Properties predicted by machine learning for known or invented materials (not first-principles results):

Within ML-r2SCAN, the (01-12) Cl4GdK surface [P3] is found to have a surface energy γ of 0.20 J/m^2.

A S vacancy in BeS5Zn4 [I-4m2] was studied in ML-HSE06 (remark: further charges may be stable), where its (0/−) level relative to the valence band maximum equals 3.00 eV.

a Ca contact on AlGaN2(10-10) was studied in ML-r2SCAN, where its specific interfacial energy equals -0.27 J/m^2.

amorphous Ti76Ge17Ir7 oxide was studied in ML-r²SCAN+rVV10 (remark: a learned potential made the glass), where its volumetric mass density equals 4.31 g/cm^3.

Im-3m Na(100) on top of Pmn21 Cu2HgSiS4(010), coincidence cell 2 was studied in ML-r²SCAN+rVV10 with HSE06 band edges (remark: this method failed a lab check), where its electron Schottky barrier equals 0.26 eV.

Within ML-r²SCAN+rVV10 with HSE06 band edges, Fm-3m Cu(111) on top of I-42d CuGaSe2(110) (remark: this method failed a lab check) is found to have an electron Schottky barrier of 0.40 eV.

Within ML-r²SCAN+rVV10 with HSE06 band edges, Fm-3m Al(100) on top of P-3m1 SrZn2P2(10-11), coincidence cell 3 (remark: this method failed a lab check) is found to have an electron Schottky barrier of 0.84 eV.

CuPS3 [P42/mnm] was studied in ML-r²SCAN+rVV10, where its G equals 16.4 GPa.